Machine-learning estimates for materials that may not exist.

Within ML-r²SCAN, copper containing dissolved phosphorus at 750 kelvin is found to have a free energy change per solute atom on segregation from the bulk to grain boundaries of -0.84 eV.
Within ML-r²SCAN, copper containing dissolved hydrogen at 750 kelvin is found to have a free energy change per solute atom on segregation from the bulk to grain boundaries of -0.20 eV.
aluminum containing dissolved boron at 400 kelvin was studied in ML-r²SCAN, where its free energy change per solute atom on segregation from the bulk to grain boundaries equals -0.88 eV.
Within ML-r²SCAN, aluminum containing dissolved tin at 500 kelvin is found to have a free energy change per solute atom on segregation from the bulk to grain boundaries of -0.67 eV.
Li in Cu at 900 K was studied in ML-r²SCAN, where its free energy change per solute atom on segregation from the bulk to grain boundaries equals -0.23 eV.
tungsten containing dissolved carbon at 800 kelvin was studied in ML-r²SCAN, where its free energy change per solute atom on segregation from the bulk to grain boundaries equals -2.80 eV.
Within ML-r²SCAN, Hf in Ag at 850 K is found to have a free energy change per solute atom on segregation from the bulk to grain boundaries of -0.08 eV.
gold containing dissolved indium at 750 kelvin was studied in ML-r²SCAN, where its free energy change per solute atom on segregation from the bulk to grain boundaries equals -0.24 eV.
gold containing dissolved zirconium at 900 kelvin was studied in ML-r²SCAN, where its free energy change per solute atom on segregation from the bulk to grain boundaries equals -0.18 eV.
aluminum containing dissolved tin at 850 kelvin was studied in ML-r²SCAN, where its free energy change per solute atom on segregation from the bulk to grain boundaries equals -0.65 eV.
Within ML-r²SCAN, aluminum containing dissolved hydrogen at 400 kelvin is found to have a free energy change per solute atom on segregation from the bulk to grain boundaries of -0.23 eV.
O in Mo at 750 K was studied in ML-r²SCAN, where its free energy change per solute atom on segregation from the bulk to grain boundaries equals -2.65 eV.
Within ML-r²SCAN, nickel containing dissolved nitrogen at 550 kelvin is found to have a free energy change per solute atom on segregation from the bulk to grain boundaries of -0.87 eV.
Se in Al at 900 K was studied in ML-r²SCAN, where its free energy change per solute atom on segregation from the bulk to grain boundaries equals -0.87 eV.
iridium containing dissolved palladium at 850 kelvin was studied in ML-r²SCAN, where its free energy change per solute atom on segregation from the bulk to grain boundaries equals -0.33 eV.
platinum containing dissolved iron at 900 kelvin was studied in ML-r²SCAN, where its free energy change per solute atom on segregation from the bulk to grain boundaries equals 0.09 eV.